An O_P center in BP (space group F-43m, No. 216) (at the allowed chemical potentials that minimize its formation energy) was studied in ML-r²SCAN with HSE06 band edges (remark: further charges may be stable), where its defect formation enthalpy with the Fermi energy at midgap equals 4.6 eV.